# Estimates from a network trained on simulations (not first-principles results)

Compound, Symmetry, System, Theory, Remark, Result
Al1 La1 O6 Y2, Cmc2_1, substitutional antimony on the yttrium site, "an ML model of the study of a defect (r2SCAN, against HSE06's band edges)", further charges may be stable, "E_form (mid-gap Fermi level, growth conditions favoring the defect) 1.15 eV"
Ir1 S1 Si1, P2_1/c, "substitutional fluorine on the sulfur site, in the growth that favours it most", ML-r2SCAN with HSE06 band edges, further charges may be stable, E_form (EF at midgap) 2.33 eV
S1 Se2 Zn3, Cc, "substitutional arsenic on the sulfur site, in the growth that favours it most", ML-r2SCAN with HSE06 band edges, further charges may be stable, E_form (EF at midgap) 0.46 eV
Mo2 O11 P2, Pnma, "interstitial magnesium atom, in the growth that favours it most", ML-r2SCAN with HSE06 band edges, further charges may be stable, E_form (EF at midgap) 0.45 eV
MgTiO3, R-3, "Sb on O's site, in the growth that favours it most", ML-r2SCAN with HSE06 band edges, further charges may be stable, E_form (EF at midgap) 3.60 eV
Cu1 S1 Sc1 Se2 Sr1, Cmcm, "substitutional lanthanum on the strontium site, in the growth that favours it most", ML-r2SCAN with HSE06 band edges, further charges may be stable, E_form (EF at midgap) 0.14 eV
SrZn3O4, Pmn21, "Zn vacancy, in the growth that favours it most", ML-r2SCAN+rVV10 with HSE06 band edges, further charges may be stable, E_form (EF at midgap) 3.21 eV
Al1 In2 Li3 S10 Zn4, P1, substitutional lead on the sulfur site, "an ML model of the study of a defect (r2SCAN+rVV10, against HSE06's band edges, with one trapped carrier's self-interaction removed)", further charges may be stable, "E_form (mid-gap Fermi level, growth conditions favoring the defect) 2.79 eV"
alpha-magnesium sulphate, -, "substitutional fluorine on the oxygen site, in the growth that favours it most", ML-r2SCAN with HSE06 band edges, further charges may be stable, E_form (EF at midgap) 1.67 eV
GaAl3N4, Cm, "Mg on Ga's site, in the growth that favours it most", ML-r2SCAN with HSE06 band edges, further charges may be stable, E_form (EF at midgap) 0.55 eV
As1 O1 Sb1 Sr4, I4mm, "substitutional iodine on the oxygen site, in the growth that favours it most", ML-r2SCAN+rVV10 with HSE06 band edges, further charges may be stable, E_form (EF at midgap) 1.48 eV
Na2USb2S6, C2/m, "S vacancy, in the growth that favours it most", ML-r2SCAN with HSE06 band edges, further charges may be stable, E_form (EF at midgap) 1.57 eV